Estimates, from a fitted model

Columns: ML-estimated highest phonon frequency [cm⁻¹]; ML-estimated volume per atom [Å³]; ML-estimated melting temperature [kelvin]
La2MoSe3O12 is 935, 14.38, 1134
Cu₁.₄₉Ni₀.₅₁O is 565, 11.93, 1363
Tl₁₂Pd is 111, 27.3, 505
Ni5S4I2O12 is 993, 14.81, 1169
Co3Sn2Se2 (R-3m) is 300, 16.72, 1140
KAl is 325, 36.6, 740
CH₇PNO₄ is 3142, 8.67, 469
Mn0.02Cd0.98S is 289, 24.9, 1624
Cd₂C₃N₄ is 2337, 16.34, 677
In₄Sb₃Si is 328, 30.8, 696
Yb₄RhCd is 171, 27.4, 975
V₀.₉₂Nb₀.₀₀₉₂Sb₀.₉₁₀₈O₄ is 903, 11.50, 1541
CuCo₀.₈Fe₁.₂S₄ is 384, 16.30, 1162
KIn(NH₂)₄ is 3325, 10.92, 641
CuH4Sr2(FO2)2 is 2834, 10.96, 951
BaS₂O₆F₂ is 1247, 14.42, 666
Ca₀.₉₃Ce₀.₀₇B₆ is 1313, 10.25, 2569
Sr₃Cu₃(AsO₄)₄ is 936, 13.91, 1444
K₂Mn₃Al₄F₂₀ is 691, 12.80, 1165
Na₀.₀₈Rb₁.₉₂SiF₆ is 747, 16.49, 759
PrNd3S6 is 326, 23.9, 1912
Rb3Bi2F9 is 454, 18.24, 923
NiSb₃ is 230, 23.1, 947
Ag₄SeS₂I₂ is 345, 25.6, 764
KGe(CO)₂ is 1616, 16.61, 902
Rb₂Zn₂Cr₃O₁₂ is 977, 16.28, 947
NaFeH₂CO₅ is 2719, 10.15, 827
LiB₂O₄ is 1491, 9.16, 934
Cu₃O is 529, 12.55, 1303
Ce₂C₃W₂ is 803, 15.38, 2248
CeGa2FeNO4 is 800, 12.04, 1756
ScNb₂C₃ is 650, 11.51, 3158